Within ML-r²SCAN+rVV10, the V_Se^0 defect in Be3MgSe3Te (Pmn2_1) (in the selenium-rich limit) is found to have a formation energy E_f of 4.66 eV.